{"compound": "Ga0.125Al0.875Sb/Zn0.125Cd0.875S0.625Se0.375, pseudomorphic on GaSb(001)", "method": "ML-HSE06 with spin–orbit coupling", "remark": "this method failed a lab check", "E_v(Al0.875Ga0.125Sb) - E_v(Zn0.125Cd0.875S0.625Se0.375) [eV]": 1.35}
{"compound": "Ga0.5625In0.4375As/AlP0.4375As0.5625, pseudomorphic on GaAs(001)", "method": "ML-HSE06 with spin–orbit coupling", "remark": "this method failed a lab check", "E_v(In0.4375Ga0.5625As) - E_v(AlAs0.5625P0.4375) [eV]": 0.88}
{"compound": "CdTe0.8125Se0.1875/AlSb0.875As0.125, pseudomorphic on CdTe(001)", "method": "ML-HSE06 with spin–orbit coupling", "remark": "this method failed a lab check", "E_v(CdSe0.1875Te0.8125) - E_v(AlAs0.125Sb0.875) [eV]": -0.53}
{"compound": "Zn0.5Cd0.5Te/Cd0.0625Mg0.9375Se0.9375Te0.0625 on GaSb(110)", "method": "ML-HSE06 with spin–orbit coupling", "remark": "this method failed a lab check", "E_v(Zn0.5Cd0.5Te) - E_v(Cd0.0625Mg0.9375Se0.9375Te0.0625) [eV]": 1.52}
{"compound": "Cd0.375Mg0.625Te/In0.375Al0.375Ga0.25As0.5Sb0.5 on InP(110)", "method": "ML-HSE06 with spin–orbit coupling", "remark": "this method failed a lab check", "E_v(Cd0.375Mg0.625Te) - E_v(In0.375Al0.375Ga0.25As0.5Sb0.5) [eV]": -0.58}
{"compound": "GaP/Al0.9375Ga0.0625As0.625P0.375, pseudomorphic on GaAs(001)", "method": "ML-HSE06 with spin–orbit coupling", "remark": "this method failed a lab check", "E_v(GaP) - E_v(Al0.9375Ga0.0625As0.625P0.375) [eV]": 0.38}
{"compound": "ZnSe0.8125S0.1875/MgS, pseudomorphic on InAs(001)", "method": "ML-HSE06 with spin–orbit coupling", "remark": "this method failed a lab check", "E_v(ZnS0.1875Se0.8125) - E_v(MgS) [eV]": 1.44}
{"compound": "Ga0.6875Al0.3125Sb/GaSb0.375As0.625, pseudomorphic on In0.9375Ga0.0625P(001)", "method": "ML-HSE06 with spin–orbit coupling", "remark": "this method failed a lab check", "E_v(Al0.3125Ga0.6875Sb) - E_v(GaAs0.625Sb0.375) [eV]": 0.40}
{"compound": "AlP/In0.25Al0.625Ga0.125P, pseudomorphic on GaAs(001)", "method": "ML-HSE06 with spin–orbit coupling", "remark": "this method failed a lab check", "E_v(AlP) - E_v(In0.25Al0.625Ga0.125P) [eV]": -0.14}
{"compound": "GaAs0.5Sb0.5/In0.8125Ga0.1875As0.5625P0.4375 on AlAs0.25Sb0.75(001)", "method": "ML-HSE06 with spin–orbit coupling", "remark": "this method failed a lab check", "E_v(GaAs0.5Sb0.5) - E_v(In0.8125Ga0.1875As0.5625P0.4375) [eV]": 0.50}
{"compound": "Cd0.0625Zn0.9375S/GaAs, pseudomorphic on In0.1875Al0.8125P(001)", "method": "ML-HSE06 with spin–orbit coupling", "remark": "this method failed a lab check", "E_v(Zn0.9375Cd0.0625S) - E_v(GaAs) [eV]": -1.57}
{"compound": "In0.0625Al0.5Ga0.4375As/Ga0.1875Al0.8125As, pseudomorphic on GaAs(001)", "method": "ML-HSE06 with spin–orbit coupling", "remark": "this method failed a lab check", "E_v(In0.0625Al0.5Ga0.4375As) - E_v(Al0.8125Ga0.1875As) [eV]": 0.22}